Machine-learning estimates for materials that may not exist (not calculations):

According to ML-r²SCAN+rVV10, the AgCd2GaTe4(1 0 2) surface (space group I-42m, #121) has an ionization potential of 5.39 eV.

According to ML-r²SCAN+rVV10, NiGe3 (space group Pm-3m, #221) has a predicted band gap of 0.00 eV.

According to ML-RPBE, the (110) surface of Pd3B (space group Pnma) has an adsorption energy of H by RPBE of -0.25 eV.

According to ML-DFT-r2SCAN, Ti4Ge2Ba3 (space group P-3m1, #164) has a predicted band gap of 0.00 eV.